ML-r2SCAN+rVV10 gives a-Hf-Ti-La-O (cation ratio Hf:Ti:La = 38:36:26) (remark: a learned potential made the glass) an average cation CN of 6.36. ML-r2SCAN+U predicts that BaCa7Se8O24 (Pn-3m) has an estimated direct-gap volume deformation potential a_V of 0.76 eV.